None of the values below was calculated or measured; each is a machine-learned estimate of what the named method would yield. Some random noise has been added.

With the surrogate r2SCAN functional, the relaxed separation work (lower of the values for leaving the impurity on the film or on the substrate) for the Na (110)-on-B-ended TiB2 (0001) interface carrying 14.0 atoms of oxygen per square nanometre (remark: not checked against measurements) works out to 2.80 J m-2.
Property: bulk-to-interface segregation energy; system: the In_Si substitutional defect at the interface between CuSe2 and Si (001) (remark: an idealized interface); surrogate r2SCAN value: -1.7 eV.
For phosphorus occupying one Si site at the interface that Si (111) forms with YGa2 (remark: an idealized interface), the bulk-to-interface segregation energy at the surrogate r2SCAN level of theory is -0.4 eV.
The surrogate HSE06 result for the association energy (neutral pair from neutral constituents, isolated defects minus complex) of Nb_Ge–Ag_i in α-quartz germania (P3121, trigonal) is 0.9 eV.
Next is bismuth at a site normally held by Si placed at the Yb (fcc)-on-Si (110) interface (remark: an idealized interface), where surrogate r2SCAN puts the dopant segregation energy (best interface site relative to the semiconductor interior, negative if the interface is preferred) at -2.0 eV.
Based on surrogate HSE06, the total binding energy (energy released on assembling the neutral cluster from isolated neutral defects) for a vacant site bordered by one Sb and one Si in substitutional positions in Ge is estimated at 1.3 eV.
